{"compound": "Mg3RhSn", "space_group": "Cmcm, no. 63", "method": "ML-r2SCAN meta-GGA", "K_0 [GPa]": 72}